Approximate values: calculated results with some random noise added.

The entry for an interfacial Ga_Ge or Ga_Si defect in the Ge/Si(111) heterostructure (1.95×10¹⁴ per cm²) records the approximate DFT (r2SCAN) partition energy ΔE_part (in Ge relative to in Si) as about -0.53 eV.
Entry for substitutional Te on the N site at the Al0.25Ga0.75N/GaN(0001) interface (2.85×10¹⁴ per cm²): approximate DFT (r2SCAN) partition energy in Al0.25Ga0.75N relative to GaN = 0.2 eV.
Approximate DFT (r2SCAN) | Sn in place of Ge or Si at the interface of Ge on Si(111) (1.95×10¹⁴ per cm²) | partition energy ΔE_part (in Ge relative to in Si) | about 0.06 eV
The value we adopt for the approximate DFT (r2SCAN) partition energy ΔE_part (in Ge relative to in Si) of an interfacial Tl_Ge or Tl_Si defect in the Ge/Si(001) heterostructure (1.69×10¹⁴ per cm²) is -0.5 eV.
Applied to Be in place of Ga or In at the interface of In0.25Ga0.75N on GaN(0001) (2.85×10¹⁴ per cm²), approximate hybrid DFT (HSE06) gives the partition energy in In0.25Ga0.75N relative to GaN as -0.4 eV.
The approximate DFT (r2SCAN) prediction for the partition energy in In0.25Ga0.75As relative to GaAs of substitutional O on the As site at the In0.25Ga0.75As/GaAs(001) interface (1.56×10¹⁴ per cm²) is -0.4 eV.
Approximate DFT (r2SCAN) predicts the partition energy in Si0.5Ge0.5 relative to Ge for B_Ge or B_Si at the Si0.5Ge0.5/Ge(001) heterointerface (1.55×10¹⁴ per cm²) (remark: the alloy is an ordered stand-in) to be about 0.04 eV.
This section concerns Pb substituting for Ge or Si at the Si0.5Ge0.5/Si(111) heterointerface (1.95×10¹⁴ per cm²) (remark: the alloy is an ordered stand-in), whose partition energy in Si0.5Ge0.5 relative to Si in approximate hybrid DFT (HSE06) is about 0.06 eV.
